A fitted model's guesses for known or invented materials (not first-principles results).

Calculations on a solid solution of cadmium in platinum at a temperature of 650 K with ML-DFT-r2SCAN yield a ΔG_seg (bulk → GB) of -0.20 eV.

With ML-DFT-r2SCAN, we obtain for Sn₂Hf₆SbS₁₂ in No. 162 a rigidity modulus of 24.8 GPa.

Calculations on amorphous Sn51W28Mg21 oxide with ML-DFT-r2SCAN (remark: a learned potential made the glass) yield a total dielectric constant (electronic + ionic) of 13.2.

Calculations on the Ba₂In₂O₅(100)/Sb₂Te₃(0001) interface with ML-r2SCAN+rVV10 with HSE06 band edges yield a VBO (Ba₂In₂O₅ relative to Sb₂Te₃) of -0.84 eV.